compound  symmetry  method  remark  result
BaLaF5  Pbcm  ML-HSE06  -  predicted Eg 9.21 eV
Ba2RuO4  I4/m, no. 87  ML-HSE06  -  predicted Eg 1.58 eV
La2MgSnTe6  C2/m, no. 12  ML-HSE06  -  predicted Eg 0.09 eV
NbIr in contact with InAlAs2 (110)  -  ML-r2SCAN  -  specific interfacial energy 0.95 J m-2
Mg2GeIrO6  R3  ML-r2SCAN  -  G 92 GPa
Co2Te3  C2/m  ML-r2SCAN+rVV10  -  enthalpy of formation -0.05 eV atom⁻¹
Sn2TaNb(PO4)6  R3, no. 146  ML-r2SCANh  -  enthalpy of formation -2.48 eV atom⁻¹
Pd2PS2 (2L)  -  ML-r2SCAN+rVV10  this method failed a lab check  separation work 0.429 J m-2